A fitted model's guesses for known or invented materials:

Calculations on NH4Co(HCO2)Cl2 (C2/c) with ML-r2SCAN+U+rVV10 yield an electron band mass of 29 m₀. With ML-HSE06 + SOC, we obtain for InAsSb (Sb fraction 0.0625)/In0.5625Al0.4375As0.75P0.25, coherently strained to (110)-oriented InP (remark: this method failed a lab check) a conduction band offset E_c(In0.5625Al0.4375As0.75P0.25) − E_c(InAs0.9375Sb0.0625) of 0.6 eV. Calculations on La8Ta5ZnIn (R-3m, rhombohedral) with ML-r2SCAN meta-GGA yield an incompressibility of 51 GPa. With ML-r2SCAN+rVV10 with HSE06 band edges, we obtain for Pnma ZrGe(110) on I-42d ZnGeAs2(100) (remark: this method failed a lab check) an n-SBH of 0.7 eV. With ML-r2SCAN meta-GGA, we obtain for Li2Ca2Ge2O7 (P6122, hexagonal) an electron band mass of 0.5 m₀. Calculations on Sr3B (Pnma, orthorhombic) with ML-r2SCAN meta-GGA yield a ħω_p of 1.7 eV. Calculations on PbSnO3/SrHf0.25Ti0.75O3, coherently strained to (001)-oriented SrTiO3 with an ML model of a dielectric-dependent hybrid + SOC (remark: this method failed a lab check) yield a valence band offset E_v(PbSnO3) − E_v(SrHf0.25Ti0.75O3) of 0.6 eV. Calculations on La2Pd2Ge3 (Cmcm) with ML-r2SCAN meta-GGA yield an elastic shear modulus of 47 GPa. With ML-r2SCAN meta-GGA, we obtain for ScAl2 (P6/mmm, hexagonal) a ρ(300 K) of 14 uOhm cm. With ML-r2SCAN meta-GGA, we obtain for amorphous La57Si43 oxide (remark: a learned potential made the glass) an E_form of -3.4 eV atom⁻¹. Calculations on amorphous Sb54Si16Ga9Pb21 with ML-r2SCAN+rVV10 (remark: a learned potential made the glass) yield a Young's modulus E of 37 GPa. With ML-HSE06 + SOC, we obtain for GaAsSb (Sb fraction 0.0625)/ZnSe, coherently strained to (110)-oriented Si0.875Sn0.125 (remark: this method failed a lab check) a conduction band offset E_c(ZnSe) − E_c(GaAs0.9375Sb0.0625) of 0.1 eV. Calculations on Ag4SF2 (P21/c, monoclinic) with ML-r2SCAN+U+rVV10 yield an elastic shear modulus of 11 GPa. With ML-r2SCAN+rVV10, we obtain for an Al3Sc (111)/RuO2 (100) (rutile structure) stack (remark: this method failed a lab check) a work of separation of 4.5 J m-2. With ML-r2SCAN meta-GGA, we obtain for Y2Al2SnIn (Amm2, orthorhombic) an estimated E_gap of 0.0 eV. With ML-r2SCAN+rVV10, we obtain for monolayer HfSe2 on Zn(10-10) an unrelaxed W_sep of 0.4 J m-2. With ML-r2SCAN meta-GGA, we obtain for K-doped Ag at 500 K a free energy of solute segregation to grain boundaries of -0.9 eV. With ML-r2SCAN+U+rVV10, we obtain for ZnSr(OH)4 (0 0 1) (P21/c, monoclinic) a VBM depth below vacuum of 5.6 eV. Calculations on diffusion of interstitial nitrogen in Gd10HfZrN10 (C2/m, monoclinic) (path: the easiest) with ML-r2SCAN on a learned potential's paths yield a migration energy of 1.4 eV. With ML-r2SCAN+rVV10, we obtain for BaSbO2Br (Cmcm, orthorhombic) an electron band mass of 0.8 m₀. Calculations on Sr11Ni24SnO36 (Cmmm, orthorhombic) with ML-r2SCAN+U yield an estimated E_gap of 1.0 eV. With ML-r2SCAN meta-GGA, we obtain for La2TiO5 (P21/c, monoclinic) a m_h of 5 m₀. With ML-r2SCAN+U+rVV10, we obtain for TlPbRuCl6 (I4/mmm, tetragonal) an estimated E_gap of 0.6 eV. With ML-r2SCAN+rVV10 with HSE06 band edges, we obtain for monoclinic HfZrO4 (001) [ferroelectric hafnia (100)] on an orthorhombic LiC (011) substrate a valence band offset E_v(HfZrO4) − E_v(LiC) of -0.9 eV.